Surrogate-model predictions

We ran surrogate r²SCAN+rVV10 on Pm3̄m ScRh₃ (100) on a R3̄m RbTbS₂ (101̄1) substrate (remark: this method failed a lab check: work of separation) and found that its work of separation W_sep is 1.4 J m-2.
When P63/mmc Tb(10-10) on I41/a SrMoO4(001) is calculated with surrogate r²SCAN+rVV10 (remark: this method failed a lab check: work of separation), the work of separation W_sep is 2.1 J m-2.